Machine-learning estimates, not calculations

3C-SiC (space group F-43m), Cl on C's site next to interstitial Mn; ML-predicted HSE06 (remark: shallow levels aren't counted); transition level above valence band (+4/+3) 0.18 eV
theta-Al2O3, N–Lu defect pair (N_O–Lu_Al); surrogate HSE06; binding energy (positive if they attract) (between neutral defects) -0.09 eV
m-ZrO2, Cu–F defect pair (Cu_i–F_O); estimated HSE06; binding energy (positive if they attract) (between neutral defects) 1.1 eV
alpha-quartz SiO2 (space group No. 154), vacancy–Nb defect pair (V_O–Nb_Si); ML-predicted HSE06; binding energy (positive if they attract) (Nb_Si(0) + v_O(0) → Nb_Si–v_O(0)) 1.08 eV